Estimated by a model fitted to DFT

| formula | space group | system | functional | remark | result |
|---|---|---|---|---|---|
| wurtzite ZnO | - | As on Zn's site next to I on O's site | ML-HSE06 | shallow levels aren't counted | transition level above valence band (+2/+1) 2.37 eV |
| polar orthorhombic HfO2 | - | first-neighbour pair formed by an interstitial F atom and interstitial K | surrogate HSE06 | shallow levels aren't counted | thermodynamic 0/-2 level above the valence band 5.76 eV |
| θ-Al2O3 | C2/m | V_Al-K_i complex | ML-estimated HSE06 | shallow levels aren't counted | ε(0/-1) referenced to the valence band edge 1.35 eV |
| monoclinic ZrO2 | - | first-neighbour pair formed by Ba on the Zr sublattice and one Sc atom in place of a host Zr atom | ML-HSE06 | shallow levels aren't counted | thermodynamic -1/-3 level above the valence band 2.02 eV |
| 2H-WSe2 | - | Zr substituting for W paired with a single F interstitial at nearest-neighbour distance | ML-predicted HSE06 | shallow levels aren't counted | thermodynamic -2/-3 level above the valence band 1 eV |
| zinc-blende GaAs | F-43m | nearest-neighbour configuration of a vacancy left by a missing As atom and Nb on the Ga sublattice | ML-HSE06 | shallow levels aren't counted | 0/-1 level relative to the VBM 0.86 eV |
| germanium | - | Sb on Ge's site next to Sr on Ge's site | surrogate HSE06 | shallow levels aren't counted | energy of the 0/-1 transition above the valence band top 0.28 eV |
| 4H-SiC | - | Zn replacing a Si atom beside a Sn atom occupying a Si site | estimated HSE06 | shallow levels aren't counted | transition level above valence band (0/-1) 0.45 eV |